Estimates for ideal, clean interfaces

| compound | theory | remark | interfacial work of separation [J/m^2] |
|---|---|---|---|
| Ni<sub>3</sub>C(10-14)/MgB<sub>2</sub>(0001) junction | ML-predicted r2SCAN+rVV10 | - | 4.6 |
| P6/mmm NbB2(10-11) on R-3m KLaS2(0001) | ML-predicted r2SCAN+rVV10 | this method failed a lab check: work of separation | 0.4 |
| hexagonal MoTe<sub>2</sub>(0001)/In<sub>6</sub>WO<sub>12</sub>(12-3-1) junction | ML-predicted r2SCAN+rVV10 | - | 0.4 |
| TmIn<sub>3</sub>(100)/ZnGa<sub>2</sub>S<sub>4</sub>(100) junction | ML-predicted r2SCAN+rVV10 | this method failed a lab check: work of separation | 1.2 |
| R-3m Ti5Al2C3(0001) on I4122 CdAs2(100) | ML-predicted r2SCAN+rVV10 | this method failed a lab check: work of separation | 3.2 |
| Cr(110)/FeB-structured HfSi(210) interface | ML-predicted r2SCAN+rVV10 | this method has passed no lab check, and failed one on pairs that react | 3.7 |
| Fm-3m TiN(100) on Pm-3m YbIn(100) | ML-predicted r2SCAN+rVV10 | - | 1.3 |
| TiN(001)/Co-terminated FeSi-structured CoSi(111) interface | ML-predicted r2SCAN+rVV10 | this method has passed no lab check, and failed one on pairs that react | 1.9 |
| I4/mmm Ba2ZrO4(001) on P-3m1 SrZn2P2(0001) | ML-predicted r2SCAN+rVV10 | - | 0.8 |
| Co<sub>2</sub>B(211)/Nb<sub>6</sub>C<sub>5</sub>(11-1) junction | ML-predicted r2SCAN+rVV10 | - | 3.3 |
| Pb(110)/W<sub>5</sub>Si<sub>3</sub>(110) junction | ML-predicted r2SCAN+rVV10 | - | 2.1 |
| RbLuSe<sub>2</sub>(11-20)/tetragonal BaTiO<sub>3</sub>(100) junction | ML-predicted r2SCAN+rVV10 | - | 0.9 |
| PtF<sub>4</sub>(010)/Ar(111) junction | ML-predicted r2SCAN+rVV10 | - | 0.2 |
| Fm-3m Au(111) on Cmcm La3TaO7(100) | ML-predicted r2SCAN+rVV10 | this method failed a lab check: work of separation | 0.8 |
| R-3m KErTe2(10-14) on P212121 BeO2H2(001) | ML-predicted r2SCAN+rVV10 | - | 0.8 |
| Fm-3m Cu(110) on I4/mmm TaNi2(112) | ML-predicted r2SCAN+rVV10 | - | 3.9 |
| MoSi<sub>2</sub>(101)/TaB<sub>2</sub>(10-11) junction | ML-predicted r2SCAN+rVV10 | - | 3.7 |
| Pm-3m MgAu(100) on Pm-3m VRh3(100) | ML-predicted r2SCAN+rVV10 | - | 3.2 |
| KHoS<sub>2</sub>(10-14)/AlSb(110) junction | ML-predicted r2SCAN+rVV10 | - | 0.6 |
| P21/m NbSe3(10-1) on Fm-3m CaF2(111) | ML-predicted r2SCAN+rVV10 | this method failed a lab check: work of separation | 0.2 |
| Fm-3m TiC(100) on C2/m TiO(201) | ML-predicted r2SCAN+rVV10 | - | 3 |
| Co<sub>2</sub>FeAl(111)/hexagonal YSi<sub>2</sub>(10-10) junction | ML-predicted r2SCAN+rVV10 | - | 4.1 |
| Pb(001)/Si<sub>3</sub>N<sub>4</sub>(10−10) (α-silicon nitride type) interface | ML-predicted r2SCAN+rVV10 | this method failed its lab check | 1.3 |
| ThSe(100)/HgCdTe<sub>2</sub>(001) [zincblende (100)] junction | ML-predicted r2SCAN+rVV10 | this method failed a lab check: work of separation | 1 |